Compound & Theory & Remark & Formation energy [eV/atom] \\
\hline
amorphous Zr64Co18Ga9Al9 oxide & ML-r2SCAN+rVV10 & a learned potential made the glass & -3.26 \\